{"formula": "Sn(100) bonded to ZrO₂(111) (baddeleyite structure)", "xc": "ML-r2SCAN+rVV10", "remark": "this method failed a lab check", "interface separation energy [J/m2]": 0.5}
{"formula": "Cu(111) bonded to CaZrO₃(001) (orthorhombic perovskite type)", "xc": "ML-r2SCAN+rVV10", "remark": "this method failed a lab check", "interface separation energy [J/m2]": 1.1}
{"formula": "Mo(110) on YTaO4(010) (M′-fergusonite structure)", "xc": "ML-r2SCAN+rVV10", "remark": "this method failed a lab check", "interface separation energy [J/m2]": 1.4}
{"formula": "Sn(100) bonded to WSi₂(101) (molybdenum disilicide type)", "xc": "ML-r2SCAN+rVV10", "remark": "this method failed a lab check", "interface separation energy [J/m2]": 1.7}
{"formula": "Pd(111) bonded to B-terminated HfB₂(0001) (aluminium diboride type)", "xc": "ML-r2SCAN+rVV10", "remark": "this method failed a lab check", "interface separation energy [J/m2]": 4.6}
{"formula": "Fe(110) on MgO(110) (rock salt structure)", "xc": "ML-r2SCAN+rVV10", "remark": "this method failed a lab check", "interface separation energy [J/m2]": 2.3}
{"formula": "Ca(111) bonded to Nb₂O₅(111) (B-type pentoxide type)", "xc": "ML-r2SCAN+rVV10", "remark": "this method failed a lab check", "interface separation energy [J/m2]": 2.6}
{"formula": "Mg(0001) bonded to ZnTiO₃(0001) (ilmenite type)", "xc": "ML-r2SCAN+rVV10", "remark": "this method failed a lab check", "interface separation energy [J/m2]": 1.5}
{"formula": "AgMg(110) on ZrO2(100) (polar orthorhombic hafnia structure)", "xc": "ML-r2SCAN+rVV10", "remark": "this method failed a lab check", "interface separation energy [J/m2]": 1.2}
{"formula": "In(101) bonded to La₂O₃(0001) (A-type sesquioxide type)", "xc": "ML-r2SCAN+rVV10", "remark": "this method failed a lab check", "interface separation energy [J/m2]": 0.6}
{"formula": "Li(110) bonded to PbF₂(111) (fluorite type)", "xc": "ML-r2SCAN+rVV10", "remark": "this method failed a lab check", "interface separation energy [J/m2]": 1.3}
{"formula": "Re(0001) bonded to MoSi-terminated Mo₃Si(001) (A15 type)", "xc": "ML-r2SCAN+rVV10", "remark": "this method failed a lab check", "interface separation energy [J/m2]": 4.6}
{"formula": "Ba(110) bonded to TiO2-terminated SrTiO₃(001) (cubic perovskite type)", "xc": "ML-r2SCAN+rVV10", "remark": "this method failed a lab check", "interface separation energy [J/m2]": 2.1}
{"formula": "Na(110) bonded to YF₃(001) (β-YF3 type)", "xc": "ML-r2SCAN+rVV10", "remark": "this method failed a lab check", "interface separation energy [J/m2]": 0.6}
{"formula": "Al(111) on NaTaO3(010) (orthorhombic perovskite structure)", "xc": "ML-r2SCAN+rVV10", "remark": "this method failed a lab check", "interface separation energy [J/m2]": 0.7}
{"formula": "Cr(110) on B-ended VB2(0001) (aluminium diboride structure)", "xc": "ML-r2SCAN+rVV10", "remark": "this method failed a lab check", "interface separation energy [J/m2]": 5.2}